cubic AlTi7N8 (Fm-3m), (100) slab by ML-DFT-r2SCAN → adsorption energy of H by r2SCAN -0.2 eV
monoclinic KY3SiS7 (C2) by ML-DFT-r2SCAN → hole mass 2.0 m_e
trigonal Ca2(O2)Cl2 (P-3m1) by ML-r2SCAN+rVV10 → hole mass 3.2 m_e
amorphous Ti72N28 at 2.795 g/cm³ by ML-r2SCAN+rVV10 (remark: a learned potential made the glass) → formation energy -0.8 eV/atom
tetragonal Ni3GeO5 (P-421c) by ML-DFT-HSE06 → estimated band gap 3.3 eV
cubic ZrW3N4 (Pm-3m) by ML-DFT-r2SCAN → plasma frequency 7.9 eV
Ti5Ni2Zn4 (Pbam), (010) surface by ML-DFT-r2SCAN → surface energy 1.9 J/m²
ZrMnC (P21/c), (111) surface by ML-DFT-PBEsol → work function 3.7 eV
amorphous Al43Ni30Zr23Hf4 oxynitride with 35% N by ML-r2SCAN+rVV10 (remark: a learned potential made the glass) → Young's modulus 147 GPa
Bi2O3 (P-421c), (111) surface by ML-r2SCAN+rVV10 → ionization potential 5.2 eV
a-SiO2/a-HfO2 (oxide layer: 50% Hg + 50% Sr) by ML-DFT-r2SCAN (remark: a learned potential made the glass; this method failed a lab check; the HfO2 is largely crystalline) → threshold shift -1.07 V
Zn(0001) on V-ended V2AlC(0001) (211 MAX structure) by ML-r2SCAN+rVV10 (remark: this method failed a lab check) → work of separation 3.5 J/m²
monoclinic Ra2InTe3Br (P21) by ML-DFT-r2SCAN → hole mass 0.9 m_e
Ca2SmMn2C7 (I4/mmm) by ML-DFT-r2SCAN → bulk modulus 108 GPa
monoclinic CsHg2I5 (P21/m) by ML-r2SCAN+rVV10 (remark: without LO-TO splitting) → top optical phonon 182 cm⁻¹
TiC(100)/rhombohedral LaAlO3(11-20) by ML-r2SCAN+rVV10 with HSE06 band edges (remark: this method failed a lab check) → electron barrier 1.6 eV